These calculated values have been blurred a little, so none is exact.

Note on a Ca–vacancy defect pair (Ca_Al–V_Al) in α-aluminium oxide (remark: Ca_Al–v_Al(+1) can rearrange into a lower defect; a lower state of Ca_Al–v_Al(+1) may be missing; Ca_Al–v_Al(0) can rearrange into a lower defect; Ca_Al–v_Al can rearrange into a lower defect): (+/0) defect level above the top of the valence band with approximate DFT (r2SCAN) is 0.25 eV.
For a system consisting of a Si–Ti defect pair (Si_Hf–Ti_Hf) in zircon-type hafnium(IV) silicate (remark: Si_Hf–Ti_Hf(-4) may not be converged), the approximate PBE0 (3−/4−) defect level above the top of the valence band is about 7.1 eV.
Based on approximate DFT (r2SCAN), the (2+/+) defect level above the top of the valence band for a Nb–vacancy defect pair (Nb_Hf–V_O) in monoclinic hafnium dioxide (P2_1/c) is estimated at 2.4 eV.
Note on a C atom occupying a Si lattice site in beta-trisilicon tetranitride: (0/2−) defect level above the top of the valence band with approximate DFT (r2SCAN) is 3.84 eV.
[approximate DFT (r2SCAN)] The (5+/4+) defect level above the top of the valence band for a C–Nb defect pair (C_O–Nb_Hf) in m-hafnium dioxide (remark: C_O–Nb_Hf(+5) may not be converged) is about 1.1 eV.
Approximate DFT (r2SCAN) puts the (0/2−) defect level above the top of the valence band for a vacancy–H defect pair (V_Sc–H_i) in cubic scandium(III) oxide (Ia-3) at 1.3 eV.
The (0/2−) defect level above the top of the valence band for a B–H defect pair (B_Si–H_i) in zinc-blende SiGe (an ordered alloy) (remark: B_Si–H_i(0) can rearrange into a lower defect; B_Si–H_i(-2) can rearrange into a lower defect; at or just beyond a band edge in HSE06), according to approximate hybrid DFT (HSE06), is about 1.23 eV.
Here the (+/0) defect level above the top of the valence band for a Ca–Cu defect pair (Ca_Al–Cu_i) in alpha-aluminium oxide is given by approximate PBE0 as about 3.3 eV.
Note on a Ge–Sr defect pair (Ge_Zr–Sr_Zr) in monoclinic zirconium oxide (P2_1/c): (2−/4−) defect level above the top of the valence band with approximate PBE0 is about 4.30 eV.
If you need the (0/−) defect level above the top of the valence band for Ga on Zr's site next to Ge on Zr's site in monoclinic ZrO2 (P21/c), approximate DFT (r2SCAN) gives 0.27 eV.
If approximate PBE0 is used for a Zr–H defect pair (Zr_Al–H_i) in aluminium nitride, the resulting (2+/0) defect level above the top of the valence band is 2.57 eV.
